README: all listed values are machine-learned estimates of what the stated method would give and should not be cited as calculations or measurements. Some random noise has been added.

Question: For a substitutional gallium dopant neighboring gold in an interstitial position in α-germanium, what is the E_b for neutral pair from neutral constituents (energy released on pairing) in estimated HSE06? Answer: 0.9 eV.
With exchange and correlation described by estimated HSE06, the binding energy of the complex (energy released on pairing) for neutral pair from neutral constituents for a P–F defect pair (P_Si–F_i) in zinc blende Si0.5Ge0.5 (alloy in an ordered configuration) is 1.19 eV.
The value we adopt for the estimated HSE06 neutral-interstitial binding energy of Zn at an interstitial site trapped by a cluster of one Te substituted next to a vacancy in Si is 4.59 eV.
Note on La on Si's site next to interstitial Cr in diamond cubic Si (Fd-3m): binding energy of the complex for neutral defects (energy cost of separating the pair) with estimated HSE06 is 1.8 eV.
As for Ba on Si's site next to Pd on Si's site in diamond cubic Si (Fd-3m), the binding energy E_b (neutral pair from neutral constituents, positive means attraction) with estimated HSE06 comes out at 1.83 eV.
We report the estimated HSE06 binding energy (neutral defects, energy cost of separating the pair) for Fe on Si's site next to O on Si's site in diamond cubic Si (Fd-3m) as 1.7 eV.
Result for the Hf–Cr complex (Hf_i–Cr_Ge) in α-germanium, estimated HSE06 level, pairing energy (neutral defects, > 0 is attractive): 2.3 eV.
In the case of the defect in Ge made by adding an interstitial Ru atom to a vacancy decorated with one Ga on adjacent substitutional sites, the attachment energy (one extra neutral interstitial joining a neutral cluster, positive if bound) from estimated HSE06 is 3.7 eV.
The pair binding energy (neutral defects, positive means attraction) that estimated HSE06 assigns to Fe on Ge's site next to interstitial Li in zinc-blende SiGe (F-43m, an ordered alloy) is 1.6 eV.
System: interstitial Cu attached to the Se4V complex in α-Ge; functional: estimated HSE06; incremental binding energy (separate cluster and interstitial minus the combined complex, all neutral): about 1.3 eV.
Here the binding energy (neutral defects, energy released on pairing) for the Nb–Pt complex (Nb$_\text{Ge}$–Pt$_\text{i}$) in zinc-blende SiGe (ordered alloy structure) is given by estimated HSE06 as 2.8 eV.
